Neural-network predictions (not first-principles results)

With ML-r²SCAN, we obtain for CeCoSn2 (Cc) an estimated E_g of 0.00 eV.
With ML-RPBE, we obtain for the trigonal Zn2Ca3Na2P4(0001) surface (P-3m1, No. 164) a RPBE adsorption energy of H of 0.77 eV.
Calculations on orthorhombic Sm4O4Se3 (Amm2, No. 38) with ML-HSE06, on the structure from r2SCAN yield a HSE06 electronic dielectric constant of 6.83.
Calculations on tetragonal Pt5Ni35Ga4Al28Ti8 (I-4, No. 82) with ML-r²SCAN yield a heat of formation of -0.67 eV/atom.
With ML-r²SCAN, we obtain for triclinic UTl2Te2O8 (P-1, No. 2) a r2SCAN electronic dielectric constant of 4.39.
Calculations on monoclinic Ga2Co4Zr3 (C2/m, No. 12) with ML-r²SCAN yield a modulus of elasticity in shear of 55 GPa.
Calculations on hexagonal TcReN (P63mc, No. 186) with ML-r²SCAN yield a modulus of elasticity in shear of 212 GPa.
Calculations on monoclinic LaRbF4 (P21/m, No. 11) with ML-HSE06 yield an estimated E_g of 9.00 eV.
Calculations on orthorhombic Ni2BaN4 (Cmmm, No. 65) with ML-HSE06 yield an estimated E_g of 0.00 eV.
Calculations on Zr5Ge3 on AlAs(110) with ML-r²SCAN yield an interfacial energy γ of 0.65 J/m².
With ML-HSE06, we obtain for monoclinic GaInF4 (P2/c, No. 13) a high-frequency dielectric constant of 2.94.
Calculations on the junction between gallium phosphide and AlAs0.0625P0.75Sb0.1875, coherently strained to (001)-oriented GaAs with ML-HSE06 + SOC (remark: this method failed a lab check) yield a CBO (AlAs0.0625P0.75Sb0.1875 relative to GaP) of -0.19 eV.
Calculations on interstitial O in Ba2CO4 (I4/mmm) with an ML model of the study of a defect (r2SCAN, against HSE06's band edges) (remark: further charges may be stable) yield a defect formation energy at mid-gap under the most favorable growth conditions of 1.48 eV.
With ML-r2SCAN+U, we obtain for monoclinic CrPO4·H2O (C2/c, No. 15) an estimated E_g of 2.86 eV.
With ML-r2SCAN+rVV10, we obtain for triclinic In2BPS3 (P-1, No. 2) (for T = 300 K) an isotopically pure κ_ph of 2.62 W/m·K.
With ML-r2SCAN0, we obtain for monoclinic GaSc3O6 (Cm, No. 8) (remark: without LO-TO splitting) a maximum zone-center phonon frequency (no LO-TO splitting) of 728 cm^-1.